Estimated by a model fitted to DFT

## TaIr3(110)/ZnSiAs2(100) interface
surrogate r2SCAN+rVV10 results
remark: this method failed a lab check: work of separation
work of separation: 2.88 J/m²

## CuAu(101) on BN(0001) (layered boron nitride structure)
surrogate r2SCAN+rVV10 results
remark: this method failed its lab check
work of separation: 0.44 J/m²

## DyH2(111)/Be2C(111) interface
surrogate r2SCAN+rVV10 results
remark: this method failed a lab check: work of separation
work of separation: 1.06 J/m²

## BaPbO3(110)/ZrCl2(0001) interface
surrogate r2SCAN+rVV10 results
work of separation: 0.25 J/m²

## Ca(001) on MoN(0001) (δ-MoN type)
surrogate r2SCAN+rVV10 results
remark: this method has passed no lab check, and failed one on pairs that react
work of separation: 3.02 J/m²

## ScNiSb(100)/cubic SrZrO3(110) interface
surrogate r2SCAN+rVV10 results
work of separation: 1.4 J/m²

## BiAlO3(11-20)/Si(110) interface
surrogate r2SCAN+rVV10 results
work of separation: 2.6 J/m²

## Mo2C(101)/BAsO4(100) interface
surrogate r2SCAN+rVV10 results
remark: this method failed a lab check: work of separation
work of separation: 2.25 J/m²

## Fm-3m Ac(100) on Pm-3m Sc3InN(100)
surrogate r2SCAN+rVV10 results
work of separation: 1.57 J/m²

## HfRu(100)/MoSe2(0001) interface
surrogate r2SCAN+rVV10 results
remark: this method failed a lab check: work of separation
work of separation: 1.77 J/m²

## ZrTe(11-20)/YI3(0001) interface
surrogate r2SCAN+rVV10 results
remark: this method failed a lab check: work of separation
work of separation: 0.37 J/m²

## Pd(111)/RbLuO2(0001) interface
surrogate r2SCAN+rVV10 results
remark: this method failed a lab check: work of separation
work of separation: 0.67 J/m²

## Co2Si(101)/cubic GeTe(111) interface
surrogate r2SCAN+rVV10 results
remark: this method failed a lab check: work of separation
work of separation: 2.38 J/m²

## LaPb3(100)/Ca4Bi2O(001) interface
surrogate r2SCAN+rVV10 results
remark: this method failed a lab check: work of separation
work of separation: 1.05 J/m²

## P63/mmc MoTe2(0001) on P-4m2 InGaSb2(100) [zincblende (110)]
surrogate r2SCAN+rVV10 results
work of separation: 0.26 J/m²

## PtGeSe(010)/cubic CdS(110) interface
surrogate r2SCAN+rVV10 results
work of separation: 0.39 J/m²

## Pnma FeB(001) on Pm-3m LaZn(110)
surrogate r2SCAN+rVV10 results
work of separation: 2.86 J/m²

## R-3m SrSn2As2(0001) on R-3m Ti5Al2C3(0001)
surrogate r2SCAN+rVV10 results
work of separation: 1.99 J/m²

## BaZnOS(010)/RuS2(100) interface
surrogate r2SCAN+rVV10 results
work of separation: 0.82 J/m²

## Fd-3m NdMg2(100) on Pmmn TaNi3(010)
surrogate r2SCAN+rVV10 results
work of separation: 3.81 J/m²

## Mo(110) on Al-terminated Nb2AlC(0001) (211 MAX type)
surrogate r2SCAN+rVV10 results
remark: this method has passed no lab check, and failed one on pairs that react
work of separation: 4.36 J/m²

## NiSi(001)/NiGe(101) interface
surrogate r2SCAN+rVV10 results
work of separation: 3.17 J/m²

## Cmcm TiSi2(010) on P63/mmc MnBi(10-10)
surrogate r2SCAN+rVV10 results
work of separation: 1.75 J/m²

## P4mm BaTiO3(100) on Pm-3m TlCl(110)
surrogate r2SCAN+rVV10 results
work of separation: 0.7 J/m²

## Ce(001) on BaO(110) (rock salt structure)
surrogate r2SCAN+rVV10 results
remark: this method failed a lab check: a work of adhesion's change between two substrates
work of separation: 1.6 J/m²

## P-62m Pt2Ge(11-21) on P4/mmm CoPt(100)
surrogate r2SCAN+rVV10 results
work of separation: 3.7 J/m²

## ZnAs(010)/KF(100) interface
surrogate r2SCAN+rVV10 results
work of separation: 0.24 J/m²

## Al(100)/SnSb2Te4(0001) interface
surrogate r2SCAN+rVV10 results
remark: this method failed a lab check: work of separation
work of separation: 0.53 J/m²

## Fm-3m Au(100) on Pm-3m HfRu(100)
surrogate r2SCAN+rVV10 results
work of separation: 4.22 J/m²

## Nb3Pt(110)/K2PdCl4(001) interface
surrogate r2SCAN+rVV10 results
remark: this method failed a lab check: work of separation
work of separation: 1.89 J/m²

## ZrB2(11-20)/NbPd3(001) interface
surrogate r2SCAN+rVV10 results
work of separation: 4.77 J/m²

## Ti(0001)/AgAlS2(110) interface
surrogate r2SCAN+rVV10 results
remark: this method failed a lab check: work of separation
work of separation: 2.69 J/m²